Q: What does ML-r²SCAN give for AgCaGa2In (C2/m, no. 12)?
A: The reflectivity at the bottom of the spectral dip is 57 %.